Estimates for ideal, clean interfaces

When Cu(100)/HfW2(111) is calculated with ML-predicted r2SCAN+rVV10, the W_sep is 4.16 J m⁻².
When Ta4N5(001)/Ag2BaGeS4(001) is calculated with ML-predicted r2SCAN+rVV10 (remark: this method failed a lab check: work of separation), the W_sep is 1.19 J m⁻².